Note: every value here is a machine-learned estimate of the named method's result; none was calculated or measured. Some random noise has been added.

The short answer is that the surrogate HSE06 association energy for neutral defects (positive = bound) for the (F$_\text{i}$ + Fe$_\text{Si}$) complex in Si is 0.99 eV.
With the surrogate HSE06 functional, the total binding energy (neutral cluster relative to all its separate neutral parts, positive if bound) for the dopant-decorated vacancy SeNV in diamond-cubic Ge (Fd-3m) works out to 3.7 eV.
For Cl on Si's site next to Sc on Si's site in diamond cubic Si (Fd-3m), surrogate HSE06 gives the complex binding energy (neutral pair from neutral constituents, positive = bound) as 3.3 eV.
The value we adopt for the surrogate HSE06 Eb (neutral defects, positive = bound) of Be on Si's site next to Se on Si's site in diamond cubic Si (Fd-3m) is 2.5 eV.
With exchange and correlation described by surrogate HSE06, the binding energy (positive if they attract) (between neutral defects) for a Zn interstitial defect neighboring substitutional Pd on the Si site in zinc-blende SiGe (F-43m, chemically ordered alloy) is about 2.0 eV.
For Sb replacing Si adjacent to Sn replacing Si in zinc-blende SiGe (an ordered alloy), we find the surrogate HSE06 binding energy of the complex (neutral defects, positive if bound) to be about 0.4 eV.
The surrogate HSE06 number for the association energy for neutral defects (energy cost of separating the pair) of Fe on Si's site next to Sr on Si's site in zinc-blende SiGe (F-43m, an ordered alloy) is 1.2 eV.
The entry for Nb(i)-Sb(Ge) in diamond-cubic Ge (Fd-3m, No. 227) records the surrogate HSE06 binding energy (positive if they attract) (between neutral defects) as about 0.7 eV.
The surrogate HSE06 value of the association energy (energy released on pairing) for neutral pair from neutral constituents for a Pd$_{\mathrm{Ge}}$-Zr$_{\mathrm{i}}$ pair in zinc-blende Si$_{0.5}$Ge$_{0.5}$ (alloy in an ordered configuration) is 2.0 eV.
The predicted binding energy of the complex (neutral pair from neutral constituents, energy released on pairing) for the Y-Co pair (Y$_\text{Si}$–Co$_\text{Si}$) in zinc blende Si$_{0.5}$Ge$_{0.5}$ (F$\bar{4}$3m, ordered alloy), using surrogate HSE06, is 1.0 eV.
Note that the surrogate HSE06 pair binding energy (positive = bound) for neutral pair from neutral constituents for the B_i–Pt_i pair in Si-I is about 1.4 eV.
The surrogate HSE06 value of the E_bind for neutral defects (positive if bound) for the Fe–H complex (Feᵢ–H_Ge) in zincblende GeSi (alloy with ordered site occupancy) is 3.56 eV.
The complex binding energy (positive = bound) for neutral pair from neutral constituents obtained with surrogate HSE06 for an O–Au defect pair (O_Si–Au_Si) in zinc blende SiGe (an ordered alloy) is 1.1 eV.
For the oxygen-carbon pair (O_{Si}–C_{i}) in zinc-blende GeSi (F-43m, an ordered alloy), surrogate HSE06 gives the binding energy Eb (energy released on pairing) for neutral defects as 2.8 eV.
Note on a Re_Si-Sn_Si pair in zinc-blende SiGe (alloy with ordered site occupancy): binding energy (positive if they attract) (between neutral defects) with surrogate HSE06 is 0.5 eV.
Based on surrogate HSE06, the E_b for neutral pair from neutral constituents (energy cost of separating the pair) for Pd(i)-Re(Si) in zinc-blende Si0.5Ge0.5 (F-43m, cubic, long-range-ordered alloy) is estimated at 1.08 eV.
Surrogate HSE06 | the vacancy–iron complex (V_Si–Fe_Si) in zinc-blende Si0.5Ge0.5 (compositionally ordered alloy) | binding energy of the complex (positive means attraction) for neutral defects | 0.66 eV
We consider the Br_Ge–Ti_Ge pair in diamond-cubic Ge, for which the surrogate HSE06 complex binding energy for neutral pair from neutral constituents (energy cost of separating the pair) is 2.16 eV.
